Neural-network predictions for possibly hypothetical materials

We ran ML-DFT-r2SCAN on VTe3 in Cmcm and found that its ρ(300 K) is 77 uOhm cm.
We ran ML-DFT-r2SCAN on MgV6Ge2Ir3Pt in Pm-3 and found that its ρ(300 K) is 90 uOhm cm.
We ran ML-DFT-r2SCAN on Nd5CSe4 in C2/m and found that its ρ(300 K) is 44.0 uOhm cm.
When Ca5AgTe3P4 in P4mm is calculated with ML-DFT-r2SCAN, the ρ(300 K) is 37.3 uOhm cm.
We ran ML-PBEsol + SOC on YSn2 in Cmcm and found that its ρ(300 K) is 20.6 uOhm cm.
We ran ML-DFT-r2SCAN on ErPdSi in Pnma and found that its ρ(300 K) is 42.1 uOhm cm.
We ran ML-DFT-r2SCAN on ordered NiGe0.5Si0.5 in P2_1/m and found that its ρ(300 K) is 10.1 uOhm cm.
When Ge3NiO in Cmcm is calculated with ML-DFT-r2SCAN, the ρ(300 K) is 39.3 uOhm cm.
When Cs4Rb2Au9 in C2/m is calculated with ML-DFT-r2SCAN, the ρ(300 K) is 53 uOhm cm.
When Zr2O in R-3m is calculated with ML-DFT-r2SCAN, the ρ(300 K) is 36.5 uOhm cm.
We ran ML-DFT-r2SCAN on FeAuGa in P-6m2 and found that its ρ(300 K) is 22.7 uOhm cm.
When ordered Li8Al1.2In1.8 in P4_1 is calculated with ML-PBEsol + SOC, the ρ(300 K) is 33.2 uOhm cm.
We ran ML-DFT-r2SCAN on Y2ScSe3 in Immm and found that its ρ(300 K) is 44.8 uOhm cm.
We ran ML-DFT-r2SCAN on V4AlC4 in I4/m and found that its ρ(300 K) is 41.5 uOhm cm.
When Cu3Si in Imm2 is calculated with ML-DFT-r2SCAN, the ρ(300 K) is 6.2 uOhm cm.
We ran ML-DFT-PBEsol on Fe6Si2Be in P-62m and found that its ρ(300 K) is 21.9 uOhm cm.
When La4Ga3Ge in Pmm2 is calculated with ML-DFT-r2SCAN, the ρ(300 K) is 120 uOhm cm.
We ran ML-DFT-PBEsol on CoNi2Ga6 in Immm and found that its ρ(300 K) is 9.5 uOhm cm.
When BaCo2Ge2 in Pmma is calculated with ML-DFT-PBEsol, the ρ(300 K) is 43.1 uOhm cm.
We ran ML-DFT-r2SCAN on In4SiNi3Ru in P31m and found that its ρ(300 K) is 15.4 uOhm cm.
We ran ML-DFT-r2SCAN on Fe5Co24 in I-43m and found that its ρ(300 K) is 8.3 uOhm cm.
When Sc2FeCo2 in R-3 is calculated with ML-DFT-r2SCAN, the ρ(300 K) is 57 uOhm cm.
When Y6Pd13Zn4 in Im-3m is calculated with ML-DFT-r2SCAN, the ρ(300 K) is 27.7 uOhm cm.
When Sc2TiSnB4 in P-6m2 is calculated with ML-DFT-r2SCAN, the ρ(300 K) is 15.0 uOhm cm.
When MgAl2Ge2 in P-3m1 is calculated with ML-DFT-r2SCAN, the ρ(300 K) is 68 uOhm cm.
When Ta24CoH2W8 in Immm is calculated with ML-DFT-PBEsol, the ρ(300 K) is 28.2 uOhm cm.
We ran ML-DFT-r2SCAN on CsCuSb in P2 and found that its ρ(300 K) is 60 uOhm cm.
We ran ML-DFT-r2SCAN on Ca7Cu3 in P6_3mc and found that its ρ(300 K) is 41.7 uOhm cm.
We ran ML-DFT-r2SCAN on Li5Co12Si2Ge3Pd18 in P2/m and found that its ρ(300 K) is 19.1 uOhm cm.
When MgAgAl in Cmcm is calculated with ML-DFT-r2SCAN, the ρ(300 K) is 11.6 uOhm cm.
We ran ML-DFT-PBEsol on MgRh4Al8 in I4/mmm and found that its ρ(300 K) is 19.8 uOhm cm.
We ran ML-DFT-PBEsol on UWC2 in Pnma and found that its ρ(300 K) is 83 uOhm cm.